Estimated by a model fitted to DFT

compound	symmetry	system	method	migration barrier [eV]
Si	Fd-3m	I migration by the interstitial mechanism, diamond-cubic, charge -1	surrogate r2SCAN	1.2
bixbyite O3Sc2	-	Pt hopping between interstitial positions, charge state +2	estimated r2SCAN	1.82